Calculated results with some random noise added

According to approximate HSE06, interstitial H next to interstitial N in monoclinic HfO2 in P21/c (remark: H_i–N_i(-2) can rearrange into a lower defect; the host may rearrange around H_i–N_i(-2); H_i–N_i can rearrange into a lower defect; N_i(-3) can rearrange into a lower defect; the host may rearrange around N_i(-3); N_i can rearrange into a lower defect) has a complex binding energy (positive means attraction) for (H_i–N_i)²⁻ formed from H_i¹⁺ + N_i³⁻ of 1.71 eV.
According to approximate HSE06, the Mg_Si–B_C pair in 4H-SiC (remark: B_C–Mg_Si(+3) can rearrange into a lower defect; B_C–Mg_Si can rearrange into a lower defect) has an ε(3+/1−) − Ev of 0.3 eV.